Output of a DFT surrogate (not simulated directly).

crystal & space group & case & method & remark & transition level ε(0/-) measured from the VBM [eV] \\
\hline
Mg6MnAg3Sb3Se14 & Pc & Mn vacancy & ML-HSE06 hybrid DFT & further charges may be stable & 0.36 \\